Rough figures, taken from calculations and perturbed at random

## 4H-SiC (space group P63mc), (Ti(Si) + Si(C)) complex
approximate HSE06 results
transition level above valence band (0/-1): 2.89 eV

## rhombohedral perovskite LaAlO3, Sr(La) defect
approximate HSE06 results
transition level above valence band (+1/0): 0.13 eV

## cubic CaF2, (F(i) + V(Ca)) complex
approximate HSE06 results
remark: v_Ca–F_i(-3) may not be converged
transition level above valence band (-2/-3): 3.43 eV

## beta-Si3N4 (space group P63/m), Al on Si's site next to Mg on Si's site
approximate HSE06 results
transition level above valence band (-1/-2): 1.64 eV

## polar orthorhombic HfO2 (space group Pca21), (H(i) + Al(Hf)) complex
approximate HSE06 results
transition level above valence band (+1/0): 0.73 eV

## InGaZnO4 (space group P2/m), (Sn(In) + Li(Zn)) complex, ordered arrangement of the alloy atoms
approximate HSE06 results
transition level above valence band (+2/+1): 0.33 eV

## AlN, (N(i) + B(Al)) complex
approximate HSE06 results
transition level above valence band (0/-1): 2.9 eV

## GaN, (Cd(Ga) + Cd(Ga)) complex
approximate HSE06 results
transition level above valence band (-1/-2): 0.99 eV

## Si, (Te(Si) + Pt(Si)) complex
approximate HSE06 results
remark: at or just beyond a band edge in HSE06
transition level above valence band (0/-1): 1.03 eV

## α-Al2O3 (space group R-3c), V(O) defect
approximate HSE06 results
transition level above valence band (+2/+1): 3.51 eV

## m-ZrO2, (Sr(Zr) + Ge(Zr)) complex
approximate HSE06 results
remark: the host may rearrange around Ge_Zr–Sr_Zr(+1); a lower state of Ge_Zr–Sr_Zr(+1) may be missing; the host may rearrange around Ge_Zr–Sr_Zr(0)
transition level above valence band (+1/0): 0.18 eV

## zinc blende SiGe, (V(Ge) + Sb(Si)) complex, ordered arrangement of the alloy atoms
approximate HSE06 results
remark: Sb_Si–v_Ge(-1) can rearrange into a lower defect; Sb_Si–v_Ge(-2) can rearrange into a lower defect; Sb_Si–v_Ge can rearrange into a lower defect
transition level above valence band (-1/-2): 1.37 eV

## β-Ga2O3, (Sn(Ga) + N(O)) complex
approximate HSE06 results
transition level above valence band (+2/+1): 1 eV

## cubic Y2O3 (space group Ia-3), (V(Y) + V(O)) complex
approximate HSE06 results
transition level above valence band (-1/-2): 5.04 eV

## HfZrO4 (space group Pc), Si(Hf) defect, ordered arrangement of the alloy atoms
approximate HSE06 results
transition level above valence band (+1/0): 1.26 eV

## bixbyite In2O3 (space group Ia-3), (F(O) + C(O)) complex
approximate HSE06 results
remark: the host may rearrange around C_O–F_O(+5); C_O–F_O(+5) may not be converged
transition level above valence band (+5/+3): 2.37 eV